About these data: all values are estimated by a machine-learned model of the named method and are neither calculated nor measured. Some random noise has been added.

We report the ML-predicted HSE06 defect-pair binding energy (all species neutral, positive for attraction) for Au substituting for Ge as a nearest neighbour of one Ni atom in an interstitial position in SiGe, ordered as zinc blende (the real alloy is random) as about 1.0 eV.
This section concerns interstitial Li and an interstitial Nb atom on neighbouring sites in SiGe (F-43m), whose pair stabilization energy (energy saved by combining two neutral defects into a neutral complex) in ML-predicted HSE06 is 0.66 eV.
When the nearest-neighbour pair of Y on the Si sublattice and one Al atom in place of a host Si atom in silicon (remark: all defects neutral) is treated with ML-predicted HSE06, the binding energy is 1.38 eV.
The entry for the nearest-neighbour pair of the Pd_Ge substitutional defect and As at a site normally held by Si in SiGe (F-43m) records the ML-predicted HSE06 pair binding energy (neutral charge states, negative if unbound) as 1.76 eV.
Applied to the defect in silicon made by adding a single vanadium interstitial to a vacancy decorated with one Bi on adjacent substitutional sites, ML-predicted HSE06 gives the trapping energy (energy released when the neutral cluster binds one more neutral interstitial) as 2.4 eV.
Evaluating the pair binding energy for one vanadium atom in an interstitial position adjacent to N on a host lattice site in Ge (remark: all defects neutral) with ML-predicted HSE06 gives 3.5 eV.
The ML-predicted HSE06 prediction for the binding energy of a pair of adjacent defects in Si comprising interstitial Cr and interstitial F (remark: all defects neutral) is about 0.4 eV.
Evaluating the neutral binding energy (referenced to the two isolated neutral defects, positive if pairing is favoured) for interstitial F and interstitial Fe side by side in Ge with ML-predicted HSE06 gives about 0.79 eV.
Next is a complex of one vacancy and two Sn on adjoining lattice sites in Si after capturing a single Ru interstitial, where ML-predicted HSE06 puts the trap binding energy (last interstitial only, all species neutral, positive if trapped) at 2.7 eV.
